- orthorhombic Zr₂Fe₂GeCu (space group Pmc2₁, #26): ML-r²SCAN modulus of rigidity (G) 68 GPa
- cubic PdNaSn (space group F4̄3m, #216): ML-r²SCAN modulus of rigidity (G) 17.1 GPa